Estimates from a network trained on simulations for possibly hypothetical materials (not simulated directly):

With ML-HSE06+SOC, we obtain for the AlAs/Al0.875Ga0.125As0.75P0.25 interface (substrate: GaAs0.5625P0.4375(001)) (remark: this method failed a lab check) an E_c(Al0.875Ga0.125As0.75P0.25) - E_c(AlAs) of 0.02 eV.
Calculations on R-3 La4Ti3O12(10-14) on Fm-3m KH(110) with ML-r²SCAN+rVV10 (remark: this method failed a lab check) yield a work of separation of 1.00 J/m2.
With ML-RPBE, we obtain for a (10-14)-oriented surface of rhombohedral Ti8C3N4 in R-3m an E_ad of H using RPBE of -0.69 eV.
Calculations on β-AlIn0.25Ga0.75O3/β-Al1.5In0.25Ga0.25O3 on β-Al1.5In0.25Ga0.25O3(010) with an ML model of a dielectric-dependent hybrid+SOC (remark: this method failed a lab check) yield an E_v(β-AlIn0.25Ga0.75O3) - E_v(β-Al1.5In0.25Ga0.25O3) of 0.14 eV.
With ML-r²SCAN+rVV10, we obtain for trigonal YSi6H4C35 in P31m an incompressibility of 104 GPa.
With ML-r²SCAN+rVV10, we obtain for the (001) surface of Sn2Ti3 in C2/m a work function of 4.33 eV.
Calculations on WV2 in Fm-3m with ML-r²SCAN yield a resistivity ρ at 300 K of 12.5 μΩ·cm.
With an ML model of a dielectric-dependent hybrid+SOC, we obtain for the β-AlGaO3/β-Al0.25In0.25Ga1.5O3 interface (substrate: β-Ga2O3(001)) (remark: this method failed a lab check) an E_v(β-AlGaO3) - E_v(β-Al0.25In0.25Ga1.5O3) of -0.12 eV.
With ML-r²SCAN, we obtain for tetragonal TlInTe2 in I4/mcm an optical permittivity ε_opt of 11.1.
Calculations on monoclinic Cu2PuI8 in C2/m with ML-r²SCAN+U yield an effective mass of electrons of 6.7 m₀.
With ML-r²SCAN with HSE06 band edges, we obtain for the fluorine self-interstitial in rhombohedral BaGeF6 in R-3m (in the growth environment that most promotes this defect) (remark: further charges may be stable) a formation energy with the Fermi level at midgap of 1.51 eV.
Calculations on a (010)-oriented surface of orthorhombic LiGaS2 in Pca21 with ML-r²SCAN yield a surface formation energy of 0.46 J/m2.
Calculations on the BiS2(10-1) [C2/m]/Dy2O3(110) [Ia-3] interface with ML-r²SCAN+rVV10 (remark: this method failed a lab check) yield a work of separation of 1.03 J/m2.
Calculations on the TbHg(110) [Pm-3m]/MgTe(100) [Fm-3m] interface with ML-r²SCAN+rVV10 (remark: this method failed a lab check) yield a work of separation of 1.09 J/m2.
Calculations on rhombohedral K7WTi7O24 in R3m with ML-r²SCAN yield an E_form of -2.64 eV per atom.
With ML-r²SCAN with HSE06 band edges, we obtain for AlN(10-10) covered by Au2Bi (remark: this method failed a lab check) a Φ_Bn of 2.91 eV.
With ML-r²SCAN+rVV10 with HSE06 band edges, we obtain for Fm-3m HgF2(111) on P-31m CaSb2O6(10-11) an E_v(HgF2) - E_v(CaSb2O6) of -0.12 eV.
With ML-r²SCAN, we obtain for the dilute limit of Zr doping in Mo a dissolution energy from the elemental solute of -0.18 eV.
With ML-r²SCAN+rVV10, we obtain for tetragonal InGa2AlSb4 in I-42m a hole effective mass of 0.306 m₀.
Calculations on a (11-2)-oriented surface of monoclinic Li6Ca12Sc2Tl3InO24 in P2 with ML-r²SCAN+rVV10 yield a surface formation energy of 1.01 J/m2.
Calculations on the β-Al0.25In0.25Ga1.5O3/β-Al1.25Ga0.75O3 interface (substrate: β-Ga2O3(−201)) with an ML model of a dielectric-dependent hybrid+SOC (remark: this method failed a lab check) yield an E_c(β-Al1.25Ga0.75O3) - E_c(β-Al0.25In0.25Ga1.5O3) of 0.90 eV.
Calculations on hydrogen in an interstitial position in orthorhombic TiSn3O8 in Immm with ML-HSE06 (remark: further charges may be stable) yield a (0/1+) charge transition level above the VBM of 3.08 eV.
With ML-HSE06+SOC, we obtain for AlAs0.3125P0.6875/Si0.40625Ge0.59375 on GaAs(001) (remark: this method failed a lab check) an E_v(AlAs0.3125P0.6875) - E_v(Si0.40625Ge0.59375) of -1.09 eV.
With ML-r²SCAN, we obtain for monoclinic Mg2Ni2In3 in C2/m an E_form of -0.19 eV per atom.
With ML-r²SCAN+rVV10, we obtain for the YN(100) [Fm-3m]/TmOI(001) [P4/nmm] interface (remark: this method failed a lab check) a work of separation of 0.35 J/m2.
With ML-r²SCAN+rVV10 with HSE06 band edges, we obtain for Se on I's site in Ba3S4I2 in C2/c (remark: further charges may be stable) a (1−/0) charge transition level above the VBM of 0.81 eV.
With an ML model of a learned potential, we obtain for Ga0.12Ge0.34Te0.08Se0.46 glass a ρ of 4.77 g/cm^3.
With ML-r²SCAN+rVV10, we obtain for monoclinic Se5H8NO4K in P21 a hole effective mass of 3.8 m₀.
Calculations on a hafnium substitutional on oxygen in inverse perovskite Sr3GeO in Pnma with ML-r²SCAN with HSE06 band edges (remark: further charges may be stable) yield a (0/1+) charge transition level above the VBM of 0.18 eV.
With ML-r²SCAN, we obtain for a neutral oxygen-site vacancy in tetragonal Sr2YAl2O7 in I4/mmm (in the oxygen-rich limit) a ΔE_f of -0.34 eV.
With ML-r²SCAN+rVV10, we obtain for amorphous Ge54Ga46 oxide (remark: a learned potential made the glass) a formation energy of -1.81 eV per atom.
Calculations on the (001) surface of TiCuAu in I4mm with ML-r²SCAN yield a surface formation energy of 1.89 J/m2.